Estimated by a model fitted to DFT

Crystal  Method  Remark  Work of separation [J/m²]
Sr(001)/Ta2C(01−12) (anti-CdI2 structure) stack  surrogate r²SCAN+rVV10  this method has passed no lab check, and failed one on pairs that react  1.7
LaGa2(0001) (P6/mmm)/CdSe(11-20) (P6_3mc) interface  surrogate r²SCAN+rVV10  this method failed a lab check: work of separation  1.8
CoPt(101) (P4/mmm)/TiO2(110) (P4_2/mnm) interface  surrogate r²SCAN+rVV10  this method failed a lab check: work of separation  0.8
I4/mmm In(001) on Fddd TiSi2(010)  surrogate r²SCAN+rVV10  -  1.6